Surrogate-model predictions

Compound	Case	Functional	Result
monoclinic hafnium dioxide	complex of a F interstitial and a N interstitial	estimated HSE	binding energy (positive if they attract) (F_i(-1) + N_i(-1) → F_i–N_i(-2)) 0.18 eV
4H-silicon carbide	migration of the Ta interstitial, q=+3	ML-HSE	migration barrier 2.09 eV